Values estimated by a neural network for known or invented materials (not simulated directly)

Hg4 S3 Te1 (space group P4̄3m, No. 215)
functional: ML-r²SCAN+rVV10
mean linear thermal expansion at 300 K: 4.5 ppm/K

AgSn4Ge3Te3Se4 (space group P2/m)
functional: ML-r2SCAN meta-GGA
mean linear thermal expansion at 300 K: 19.7 ppm/K

Fe4 Ni5 Pt1 (space group P1̄, No. 2)
functional: ML-r²SCAN, quasi-harmonic to first order
mean linear thermal expansion at 300 K by r2SCAN: 11.6 10⁻⁶/K

Ni6 O19 Sr4 (space group I23, No. 197)
functional: ML-r²SCAN, quasi-harmonic to first order
mean linear thermal expansion at 300 K by r2SCAN: 9.8 10⁻⁶/K

Ga1 Li1 O2 (space group P3̄m1, No. 164)
functional: ML-r2SCAN meta-GGA
mean linear thermal expansion at 300 K: 11.5 ppm/K

Ir1 O6 Y3 (space group R3̄, No. 148)
functional: ML-r²SCAN, quasi-harmonic to first order
mean linear thermal expansion at 300 K by r2SCAN: 6.0 10⁻⁶/K

Ir1 Mg2 Pd2 Sr2 Zn1 (space group Cm, No. 8)
functional: ML-r2SCAN meta-GGA
mean linear thermal expansion at 300 K: 14.4 ppm/K

Cr3Sr (space group Pm-3n)
functional: ML-r²SCAN, quasi-harmonic to first order
mean linear thermal expansion at 300 K by r2SCAN: 16.4 10⁻⁶/K

α-Li₂MnSnS₄
functional: ML-r²SCAN+rVV10, quasi-harmonic to first order
mean linear thermal expansion at 300 K by r2SCAN: 9.9 10⁻⁶/K

Co2 Fe1 Sn6 (space group Cm, No. 8)
functional: ML-r²SCAN, quasi-harmonic to first order
mean linear thermal expansion at 300 K by r2SCAN: 14.4 10⁻⁶/K

Li3 P1 (space group Pm3̄n, No. 223)
functional: ML-r²SCAN+rVV10, quasi-harmonic to first order
mean linear thermal expansion at 300 K by r2SCAN: 31.6 10⁻⁶/K

Ca2Y8Th2C15 (space group P2/m)
functional: ML-r²SCAN, quasi-harmonic to first order
mean linear thermal expansion at 300 K by r2SCAN: 8.0 10⁻⁶/K

As1 Eu1 O8 Rb2 W1 (space group Ibca, No. 73)
functional: ML-r²SCAN, quasi-harmonic to first order
mean linear thermal expansion at 300 K by r2SCAN: 11.9 10⁻⁶/K

Ca1 O4 Se1 (space group P4̄3m, No. 215)
functional: ML-r2SCAN meta-GGA
mean linear thermal expansion at 300 K: 10.5 ppm/K

Au2 O5 Ti1 (space group Pnma, No. 62)
functional: ML-r2SCAN meta-GGA
mean linear thermal expansion at 300 K: 5.7 ppm/K

Nb5 Pt3 (space group P6₃/mcm, No. 193)
functional: ML-r2SCAN meta-GGA
mean linear thermal expansion at 300 K: 7.5 ppm/K